# Predictions of a model fitted to DFT for real and hypothetical materials (not simulated directly)

triclinic Rb₂Ba₁₂NiAg₆Pt₁₁ in P1, #1 | ML-r²SCAN | incompressibility: 38.5 GPa
Ca(111) bonded to FeSi-structured RhSi(001) | ML-r2SCAN+rVV10 (remark: this method failed a lab check) | interfacial work of separation: 2.49 J m⁻²
tetragonal SrAg₄Al₄ in I4/m, #87, (231) surface | ML-RPBE | E_ads(N) from RPBE: -0.69 eV
cubic ErSb(100)/TiO₂(112) (I4₁/amd) Schottky contact | ML-r2SCAN+rVV10 with HSE06 band edges (remark: this method failed a lab check; 4f levels left out) | n-type barrier height: 0.19 eV
WIr3 on BeTe(001) | ML-r2SCAN with HSE06 band edges (remark: this method failed a lab check) | n-type barrier height: 2.20 eV
BeZnGa2As2Te2 in P2, (101) surface | ML-r²SCAN | γ_surf: 0.55 J m⁻²
KNa(OH)2 in P21/m | ML-r2SCAN, quasi-harmonic to first order | mean linear thermal expansion coefficient at 300 K from r2SCAN: 33.1 ppm/°C
MnGa2WO8 in Cmmm | ML-HSE | ion-clamped dielectric constant: 5.50